Estimated by a model fitted to DFT

formula & space group & case & theory & binding energy (positive means attraction) for (Mn(i)–N(i))^{5+} formed from Mn(i)^{3+} + N(i)^{2+} [eV] \\
\hline
monoclinic HfO2 & P21/c & interstitial Mn next to interstitial N & surrogate HSE & -0.93 \\